These calculated values have been blurred a little, so none is exact

{"compound": "m-HfO2", "system": "In on Hf's site next to Zr on Hf's site", "method": "approximate HSE06", "position of the +1/0 level above the VBM [eV]": 0.24}